# A fitted model's guesses for real and hypothetical materials

ML-DFT-r2SCAN run on TiSc2Sn (P42/mmc) finished: calculated density = 4.98 g/cc